# Estimates from a network trained on simulations for real and hypothetical materials (not simulated directly)

Rh-Sn compound Rh₈Sn (space group I4/mmm, no. 139), (114) surface / ML-r2SCAN / surface energy 1.91 J/m2
NaMgSnSb (sodium magnesium tin antimonide) (space group P2₁, no. 4), (100) surface / ML-r2SCAN / surface energy 0.34 J/m2
SmSiH (space group Cmcm), (150) surface / ML-r2SCAN / surface energy 1.05 J/m2
Ir-In-Ni compound Ir₂InNi (space group P4/mmm, no. 123), (101) surface / ML-PBEsol / surface energy 2.01 J/m2
LiSc₂AuS₄ (lithium scandium gold sulfide) (space group Pm, no. 6), (010) surface / ML-r2SCAN+rVV10 / surface energy 0.67 J/m2
(110) CaO₈P₂Sn surface (space group C2/c, no. 15) / ML-r2SCAN / surface energy 0.80 J/m2
BaHf₆N₈ (barium hafnium nitride) (space group P2/m, no. 10), (102) surface / ML-r2SCAN / surface energy 1.13 J/m2
MgMn₂Se₃ (magnesium manganese selenide) (space group Immm, no. 71), (031) surface / ML-r2SCAN / surface energy 0.43 J/m2
Ag4Tl3Sb(SeO4)8 (space group C2/m), (001) surface / ML-r2SCAN / surface energy 0.23 J/m2
V₈N (vanadium nitride) (space group P4₂/mnm, no. 136), (100) surface / ML-r2SCAN+rVV10 / surface energy 3.08 J/m2
MoO₃ (molybdenum oxide) (space group Iba2, no. 45), (100) surface / ML-r2SCAN+U / surface energy 0.46 J/m2
WO₃ (tungsten oxide) (space group Pnma, no. 62), (010) surface / ML-r2SCAN+rVV10 / surface energy 0.52 J/m2